ML estimates:

[ML-r2SCAN+rVV10] melt-quenched amorphous (La2O3)0.416(Nb2O5)0.354(HfO2)0.23 (remark: a learned potential made the glass): formation energy per atom = -3.44 eV per atom
[ML-r2SCAN+rVV10] melt-quenched amorphous (Bi2O3)0.587(ZrO2)0.413 (remark: a learned potential made the glass): formation energy per atom = -1.99 eV per atom
[ML-r2SCAN+rVV10] amorphous Sn51S29Ga20 oxide (remark: a learned potential made the glass): formation energy per atom = -1.81 eV per atom
[ML-r2SCAN+rVV10] melt-quenched amorphous Si0.9Ba0.1O0.551N0.899 (remark: a learned potential made the glass): formation energy per atom = -1.76 eV per atom
[ML-r²SCAN] amorphous Ti61Zr24Ta15 (remark: a learned potential made the glass): formation energy per atom = 0.15 eV per atom
[ML-r2SCAN+rVV10] melt-quenched amorphous (La2O3)0.342(HfO2)0.443(ZrO2)0.174(SiO2)0.04 (remark: a learned potential made the glass): formation energy per atom = -3.74 eV per atom
[ML-r2SCAN+rVV10] amorphous Hf66Ni19Cu15 oxide (remark: a learned potential made the glass): formation energy per atom = -3.17 eV per atom
[ML-r²SCAN] a-Ca71Mg24La5 (at.%) (remark: a learned potential made the glass): formation energy per atom = 0.06 eV per atom